A fitted model's guesses for real and hypothetical materials (not calculations)

Q: What does ML-r2SCAN+rVV10 give for CoAl (110) on top of TiAl-ended Ti3AlN (111) (antiperovskite structure) (remark: this method failed a lab check)?
A: The work of separation is 4.61 J/m².

Q: What does ML-HSE06 give for the (111) NbO12Sn2V3 surface in Amm2 (from the bulk band edges)?
A: The ionization potential is 6.92 eV.

Q: What does ML-r2SCAN give for amorphous La57As30W13 oxynitride with 28% N (remark: a learned potential made the glass)?
A: The formation energy is -2.47 eV/atom.

Q: What does ML-r2SCAN+rVV10 with HSE06 band edges give for the P4/nmm LiOH (001)/Fd-3m Si (111) interface?
A: The valence offset (film less substrate) is -1.32 eV.

Q: What does ML-r2SCAN+rVV10 give for Ag2CaSnTe4 in C2 (temperature: 300)?
A: The mean lattice thermal conductivity with one isotope of each element at 300 K by the Boltzmann equation in r2SCAN is 0.35 W/(m K).

Task: estimate the ML-HSE06 result for the (211) Gd2OTe2 surface in Pnma (from the bulk band edges).
Answer: ionization potential 5.28 eV

Q: What does ML-r2SCAN give for Co2FeScZnZr in P4mm?
A: The bulk modulus is 118 GPa.

Task: estimate the ML-r2SCAN result for Ca3Ni6Ge2 in Im-3m.
Answer: mean linear thermal expansion at 300 K 14.8 ppm/K

Q: What does ML-r2SCAN+U give for Cu3MoO5 in Pc?
A: The formation energy is -1.20 eV/atom.

Q: What does ML-r2SCAN give for the (100) face of strontium monoaluminate (SrAl2O4) in Pnma?
A: The ionization potential is 3.31 eV.

Q: What does ML-r2SCAN give for Ge2Pt2Mg3 in C2/m?
A: The formation energy is -0.62 eV/atom.

Task: estimate the ML-r2SCAN+U+rVV10 result for Na4LiF5 in P3m1.
Answer: shear modulus 22.2 GPa